Estimates, from a fitted model

# ML-estimated volume per atom [Å³]; ML-estimated highest Γ-point phonon frequency [wavenumbers]
SrMo$_2$Se$_{1.98}$S$_{0.02}$O$_{11}$ = 14.78 998
LuSbO$_4$ = 12.15 781
Hf$_2$NaAs$_3$O$_{12}$ = 15.04 1006
CoK$_2$H$_2$Cl$_4$S = 21.9 1401
ErTeC$_2$ = 18.23 1289
BaCoNaO3 = 15.05 655
PbCs$_4$Se$_3$ = 43.1 159
Pr$_{1.2}$Al$_{0.8}$ZnO$_4$ = 11.80 725
RbTbMo$_2$O$_8$ = 16.19 942
Cu$_{1.2}$Ag$_{0.8}$ZnSnSe$_4$ = 24.1 238
P21/c Cs3Si4AgN4O4 = 17.15 1182
Ag$_2$TiTa$_6$Cl$_{15}$O$_3$ = 21.4 701
K1.884Si1.82B0.18O4.884 = 15.32 1183
Hf$_{0.3}$Zr$_{2.7}$Mn$_4$Si$_6$ = 14.28 444
Cs$_6$SBr$_4$ = 42.9 156
Cmc2$_1$ Na$_2$Se$_3$ = 25.4 255
Cs$_2$NbO$_8$WY = 16.85 939
S$_4$Ni$_3$Co$_6$O$_{24}$ = 11.10 1197
SrCe2CF2 = 20.7 462
Br$_5$LiS$_4$Cl$_2$O$_{12}$ = 20.4 1291
Pnma SbSe$_{0.05}$S$_{0.95}$I = 29.7 303
Ia$\bar{3}$d Hg$_6$Cl$_{2.7}$Br$_{0.3}$O$_2$ = 23.5 510
Pbam In$_2$La$_5$Sb$_6$ = 32.2 166
Cs3Ir2Br9 = 33.3 234
Ba$_{0.9}$Cs$_{0.1}$Fe$_2$Se$_3$ = 25.5 293
KYC$_2$O$_6$ = 13.15 1477
TaSc$_2$P$_2$ = 17.34 388
Bi$_3$LaSe$_6$ = 28.5 175
Cs3Li2I9 = 42.9 224
Mn$_{2.5}$Ti$_{2.5}$PB$_2$ = 11.25 637
Ni$_{29}$Tb$_3$Si$_4$B$_{10}$ = 10.81 627
Cd$_3$LuDy$_6$PS$_{16}$ = 22.2 448